Estimates from a network trained on simulations for materials that may not exist (not calculations).

Calculations on the CaZrO3 (010)/KNbO3 (100) interface with ML-r2SCAN+rVV10 with HSE06 band edges yield a valence band offset Ev(CaZrO3) − Ev(KNbO3) of 0.54 eV.
Calculations on Mn3Cu6Ni9As12N2 (P-6m2) with ML-r2SCAN yield a formation enthalpy of -0.15 eV atom⁻¹.
Calculations on As2NpBr6 (P21/c) with ML-r2SCAN+rVV10 yield an estimated band gap of 1.27 eV.
Calculations on PdPt3Bi4 (P2/m) with ML-r2SCAN yield a plasma frequency of 6.41 eV.
Calculations on a neutral O vacancy in Sc2Si8O19 (P-4m2) (O-rich) with ML-r2SCAN yield a formation energy E_f of 5.40 eV.
With ML-HSE06, we obtain for Mg23Cd2Ge23N32 (P21) a high-frequency relative permittivity of 6.16.
Calculations on Cmc21 Ca3Ti2O7(100) on Fm-3m PbS(111) with ML-r2SCAN+rVV10 (remark: this method failed a lab check) yield a work of interfacial separation of 0.55 J/m2.
With ML-r2SCAN, we obtain for the (1 0 0) face of Sr3PdZn2 (Pnma) an electron work function of 2.65 eV.
With ML-r2SCAN with HSE06 band edges, we obtain for the ZrMo2/Ga2AsSb (001) metal-semiconductor junction (remark: this method failed a lab check) an n-type barrier height of 0.04 eV.
Calculations on Ba2CrNbS6 (C2/m) with ML-r2SCAN yield a lattice contribution to the thermal conductivity at 300 K (directional average, single isotope per element, r2SCAN + BTE) of 1.86 W/mK.
With ML-r2SCAN+rVV10 with HSE06 band edges, we obtain for the Al (111)/MgB7 (010) interface (remark: this method failed a lab check) an n-type barrier height of 0.95 eV.
Calculations on the N-terminated tungsten carbide-structured TaN (10−12)–Pt (111) interface with ML-r2SCAN+rVV10 (remark: this method failed a lab check) yield a work of separation (WoS) of 2.34 J/m2.
With ML-HSE06, we obtain for RbGdSe2 (P63/mmc) an estimated band gap of 2.84 eV.
With ML-r2SCAN, we obtain for PtInAu2 (P4/mmm) a plasma frequency of 6.91 eV.
With ML-r2SCAN+rVV10, we obtain for ordered Cs0.5Rb0.5I (P4/nmm) an estimated band gap of 4.26 eV.
With ML-r2SCAN, we obtain for the (4 1 1) face of CaIn4Fe4 (I4/mmm) an electron work function of 3.83 eV.
With ML-r2SCAN and HSE06, we obtain for BaMgCo2F8 (P-1) a static dielectric constant of 9.0.
With ML-r2SCAN, we obtain for RaGd2F8 (C2/m) a formation enthalpy of -3.92 eV atom⁻¹.
Calculations on the junction between InPSb (18.75% Sb) and In0.375Ga0.625As0.375Sb0.625, (001) orientation, at the in-plane lattice constant of InP0.8125Sb0.1875 with ML-HSE06 + spin-orbit coupling (remark: this method failed a lab check) yield a valence band offset Ev(InP0.8125Sb0.1875) − Ev(In0.375Ga0.625As0.375Sb0.625) of -0.58 eV.
Calculations on A-site-ordered perovskite SrCu3Ti4O12 with ML-r2SCAN (remark: without LO-TO splitting) yield a highest-frequency Γ mode without LO–TO splitting of 719 1/cm.
With ML-r2SCAN, we obtain for the (001) surface of Zr2IrAu3 (Amm2) a surface energy per unit area of 1.54 J/m2.
With ML-r2SCAN, we obtain for the (10-10) face of Hf6Sn2B (P-62m) an electron work function of 4.25 eV.
Calculations on SrLaPd10 (Pmmm) with ML-r2SCAN yield a plasma frequency of 4.10 eV.
With ML-PBEsol, we obtain for Ta3N2 (C2/m) a formation enthalpy of -1.09 eV atom⁻¹.